Neural-network predictions for possibly hypothetical materials (not first-principles results)

When amorphous La0.52Si0.22Ti0.14Sc0.12O1.68 is calculated with ML-r2SCAN (remark: a learned potential made the glass), the estimated E_gap (incl. tail states) is 3.79 eV. When amorphous S0.74Sb0.17Ge0.09 is calculated with ML-HSE06 (remark: a learned potential made the glass), the estimated electronic band gap ignoring tail states is 2.40 eV. When amorphous Te0.66As0.22Ga0.12 is calculated with ML-r2SCAN+D3 (remark: a learned potential made the glass), the estimated electronic band gap ignoring tail states is 0.97 eV. We ran ML-HSE06 on Y0.41Sr0.39Ta0.14Si0.06Ox glass (remark: a learned potential made the glass) and found that its estimated E_gap (incl. tail states) is 4.80 eV. We ran ML-r2SCAN+D3 on amorphous Ge43Si16Te24Se17 (remark: a learned potential made the glass) and found that its estimated electronic band gap ignoring tail states is 1.19 eV. When amorphous silicon tantalum titanium oxynitride (Si0.5Ta0.44Ti0.06O1.533N0.458) is calculated with ML-r2SCAN (remark: a learned potential made the glass), the estimated E_gap (incl. tail states) is 2.49 eV. When amorphous Te0.69Ga0.2Ge0.11 is calculated with ML-r2SCAN+D3 (remark: a learned potential made the glass), the estimated electronic band gap ignoring tail states is 1.00 eV. When amorphous Te0.39Si0.29As0.2Ga0.12 is calculated with ML-r2SCAN+D3 (remark: a learned potential made the glass), the estimated electronic band gap ignoring tail states is 1.34 eV. We ran ML-HSE06 on amorphous La54Sb35Al11 oxynitride with 8% N (remark: a learned potential made the glass) and found that its estimated E_gap (incl. tail states) is 3.89 eV. We ran ML-r2SCAN on amorphous Si0.46Al0.37Ta0.17O1.9 (remark: a learned potential made the glass) and found that its estimated E_gap (incl. tail states) is 3.85 eV. We ran ML-r2SCAN on amorphous silicon lanthanum scandium oxynitride (Si0.62La0.24Sc0.14O1.316N0.329) (remark: a learned potential made the glass) and found that its estimated E_gap (incl. tail states) is 3.49 eV. When amorphous Si0.53Ta0.34Sc0.08Al0.05O2.1 is calculated with ML-HSE06 (remark: a learned potential made the glass), the estimated E_gap (incl. tail states) is 5.10 eV. When amorphous Ge30Ga31As4S35 is calculated with ML-r2SCAN+D3 (remark: a learned potential made the glass), the estimated electronic band gap ignoring tail states is 1.66 eV. When amorphous silicon yttrium tantalum oxynitride (Si0.84Y0.09Ta0.07O1.652N0.225) is calculated with ML-HSE06 (remark: a learned potential made the glass), the estimated E_gap (incl. tail states) is 4.47 eV. When amorphous silicon strontium oxynitride (Si0.61Sr0.39O1.092N0.345) is calculated with ML-HSE06 (remark: a learned potential made the glass), the estimated E_gap (incl. tail states) is 4.24 eV. When amorphous As11S89 is calculated with ML-HSE06 (remark: a learned potential made the glass), the estimated electronic band gap ignoring tail states is 3.12 eV. When amorphous Sb49Y47Al4 oxynitride with 12% N is calculated with ML-HSE06 (remark: a learned potential made the glass), the estimated E_gap (incl. tail states) is 3.45 eV. When amorphous Se0.7Ge0.19Sb0.11 is calculated with ML-HSE06 (remark: a learned potential made the glass), the estimated electronic band gap ignoring tail states is 2.20 eV. When amorphous As75Mg25 oxynitride with 32% N is calculated with ML-HSE06 (remark: a learned potential made the glass), the estimated E_gap (incl. tail states) is 3.42 eV. We ran ML-HSE06 on amorphous Se0.35As0.28Ge0.24Te0.13 (remark: a learned potential made the glass) and found that its estimated electronic band gap ignoring tail states is 1.74 eV. We ran ML-r2SCAN+D3 on amorphous Ge23S4Te73 (remark: a learned potential made the glass) and found that its estimated electronic band gap ignoring tail states is 0.95 eV. We ran ML-r2SCAN+D3 on amorphous Se0.67S0.14Sb0.1Ga0.09 (remark: a learned potential made the glass) and found that its estimated electronic band gap ignoring tail states is 1.23 eV. We ran ML-HSE06 on amorphous Mg66Al21Sb13 oxide (remark: a learned potential made the glass) and found that its estimated E_gap (incl. tail states) is 4.27 eV. We ran ML-r2SCAN on amorphous Al43Ta31La17Si9 oxide (remark: a learned potential made the glass) and found that its estimated E_gap (incl. tail states) is 4.01 eV.